Approximate values from a learned model.

We ran ML-r²SCAN+rVV10 with HSE06 band edges on the PtTe/1L ZrSe2 junction (remark: this method failed a lab check) and found that its Schottky barrier to the conduction band is 0.24 eV.